Approximate values: calculated results with some random noise added.

Evaluating the conduction band offset E$_c$(Ba$_2$NF) − E$_c$(PtP$_2$) for the Ba$_2$NF(10-14)/PtP$_2$(100) heterointerface with approximate r²SCAN+rVV10 with HSE06 band edges gives -0.8 eV.
Question: For fluorine in an interstitial position complexed with a gallium-for-indium substitution in bixbyite indium(III) oxide (#206) (remark: Ga_In–F_i(+1) can rearrange into a lower defect; Ga_In–F_i(+1) is lower with its parts further apart; Ga_In–F_i can rearrange into a lower defect), what is the donor ionization energy (0/+) in approximate HSE06? Answer: about 2.6 eV.
The approximate r²SCAN with HSE06 band edges number for the electron barrier height of the interface between Y and InGaP$_2$(001) (remark: this method failed a lab check: a barrier's change between two contacts on one III–V crystal; this method failed a lab check: a barrier's change between two nitrides or other such compounds on Si or Ge) is -0.25 eV.
Based on approximate r²SCAN (VASP, unrelaxed), the bulk-to-site segregation energy for Sb for Ge in plane 3 (site 4, with 4 Si as neighbours) at a contact of amorphous Ni0.50(Si,Ge)0.50 on Si0.5Ge0.5, sample 2 is estimated at -0.70 eV.
[approximate HSE06] The dopant segregation energy (interface minus Si bulk) for H as an interstitial at the interface of Ge on Si(110) (1.59×10¹⁴ per cm²) is 0.0 eV.
For a system consisting of $\mathrm{V_{Mo}}$-mediated $\mathrm{W_{Mo}}$ diffusion in bcc molybdenum, the approximate r2SCAN solute-vacancy binding energy (positive = attractive) is 0.06 eV.
Entry for F-43m AlSb(100) on P63cm GdInO3(10-10) (remark: 4f levels left out): approximate r²SCAN+rVV10 with HSE06 band edges conduction band offset E$_c$(AlSb) − E$_c$(GdInO$_3$) = about 1.04 eV.
This section concerns a silicon-for-gallium substitution complexed with a carbon-for-oxygen substitution in beta-gallium(III) oxide, whose donor level (0/+) above E$_v$ in approximate HSE06 is 3.17 eV.
For an yttrium-for-hafnium substitution complexed with a nitrogen-for-oxygen substitution in ordered Hf$_{0.5}$Zr$_{0.5}$O$_2$ (#7, an ordered alloy), we find the approximate PBE0 triple donor level (2+/3+) above E$_v$ to be 1.89 eV.
Within the approximate HSE06 approximation, the association energy (positive if bound) for neutral defects for a sulfur-for-carbon substitution complexed with a nitrogen-for-carbon substitution in 4H-silicon carbide takes the value 0.55 eV.
In the approximate HSE06 description of an oxygen-for-carbon substitution complexed with a germanium-for-silicon substitution in 4H-silicon carbide, the association energy (positive if bound) for neutral defects is about 0.46 eV.
As for single-layer BiOCl/1T-TaS$_2$ (remark: this method failed a lab check: a barrier's change between two contacts, against spectra), the electron barrier height with approximate r²SCAN+rVV10 with HSE06 band edges comes out at about 0.52 eV.
Method: approximate r²SCAN with HSE06 band edges; property: electron barrier height; structure: the interface between La$_2$Ni$_3$ and AlN(000-1) (remark: this method failed its lab check); value: about 2.26 eV.
Estimated conduction band offset E$_c$(AlGaN$_2$) − E$_c$(CdCN$_2$) for Pmc21 AlGaN2(100) [wurtzite (11-20)] on R-3m CdCN2(01-12) (approximate r²SCAN+rVV10 with HSE06 band edges): about 0.65 eV.
